Estimated by a model fitted to DFT

When Be on Si's site next to a vacancy of Si in α-quartz SiO2 is calculated with ML-estimated HSE06, the binding energy (attraction positive) for Be_Si(-2) + v_Si(-4) → Be_Si–v_Si(-6) is -3.25 eV.

We ran ML-HSE06 on substitutional Zr on the La sublattice next to a Cl atom at an interstitial site in hexagonal La2O3 and found that its reaction energy gain for Zr_La(-1) + Cl_i(-1) → Zr_La–Cl_i(-2) is 0.58 eV.

When a nearest-neighbor pair of S at an O site and substitutional Hf on the Be sublattice in wurtzite BeO is calculated with ML-estimated HSE06, the binding energy with the Fermi level at the valence band's top is -1.9 eV.

We ran ML-predicted HSE06 on a complex of tungsten replacing a hafnium atom and a copper interstitial in monoclinic HfO2 [P21/c] and found that its pair binding energy at total charge +4 is -0.71 eV.

When the Sr_Si substitutional defect paired with the In_Si substitutional defect at nearest-neighbour distance in diamond cubic Si [Fd-3m] is calculated with ML-estimated HSE06, the complex binding energy with E_F at mid-gap is 1.16 eV.

We ran ML-predicted HSE06 on indium on the zirconium site paired with an extra, interstitial nickel atom in monoclinic ZrO2 and found that its fixed-charge binding energy (q = -2) is 0.29 eV.

When interstitial Co next to interstitial Cr in rhombohedral LaAlO3 is calculated with ML-HSE06, the binding energy (positive if they attract) (between neutral defects) is 0.65 eV.

We ran estimated HSE06 on Ag occupying one Ca site paired with substitutional Be on the Ca site at nearest-neighbour distance in cubic CaF2 and found that its binding energy of the complex formed via Ag_Ca(+1) + Be_Ca(+1) → Ag_Ca–Be_Ca(+2) is 0.44 eV.